Ba₂CaY₂ZnP₄O₁₈ in P2/c, No. 13; ML-DFT (r2SCAN); gap slope with pressure 46 meV/GPa
MgPt(PO₄)₂ in C2/m, No. 12; ML-DFT (r2SCAN); total infrared intensity 9846 km/mol